Surrogate-model predictions

crystal, symmetry, case, theory, result
disilicon dinitride oxide, "Cmc21, No. 36", germanium–strontium defect pair (GeSi–SrSi), surrogate HSE06, binding energy E_b (energy cost of separating the pair) for Ge_{Si}^{×} + Sr_{Si}′ ⇌ (Ge_{Si}-Sr_{Si})′ 0.24 eV
β-gallium oxide, "C2/m, No. 12", beryllium–oxygen defect pair (Be_{i}–O_{i}), ML-predicted HSE06, binding energy E_b (energy cost of separating the pair) for E_F = E_v + E_g/2 0.43 eV
baddeleyite-type hafnium oxide, -, carbon–fluorine defect pair (CHf–FO), ML-HSE06, binding energy E_b (energy cost of separating the pair) for C_{Hf}^{×} + F_{O}^{•} ⇌ (C_{Hf}-F_{O})^{•} 0.77 eV
wurtzite GaN, P63mc, Be on Ga's site next to interstitial Ga, surrogate HSE06, binding energy E_b (energy cost of separating the pair) for Be_{Ga}′ + Ga_{i}^{•••} ⇌ (Be_{Ga}-Ga_{i})^{••} 4.18 eV
Cu2O, Pn-3m, Cl on O's site next to P on O's site, estimated HSE06, binding energy E_b (energy cost of separating the pair) for Cl_{O}′ + P_{O}′ ⇌ (Cl_{O}-P_{O})′′ -0.29 eV
theta-alumina, -, carbon–zirconium defect pair (CAl–ZrAl), surrogate HSE06, binding energy E_b (energy cost of separating the pair) for C_{Al}^{•} + Zr_{Al}^{•} ⇌ (C_{Al}-Zr_{Al})^{••} 0.14 eV
wurtzite aluminum nitride, -, gallium–nickel defect pair (Ga_{Al}–Ni_{i}), ML-estimated HSE06, binding energy E_b (energy cost of separating the pair) for Ga_{Al}^{×} + Ni_{i}′ ⇌ (Ga_{Al}-Ni_{i})′ 0.26 eV
cubic yttrium oxide, -, titanium–zirconium defect pair (TiY–ZrY), ML-estimated HSE06, binding energy E_b (energy cost of separating the pair) for Ti_{Y}′ + Zr_{Y}′ ⇌ (Ti_{Y}-Zr_{Y})′′ 0.07 eV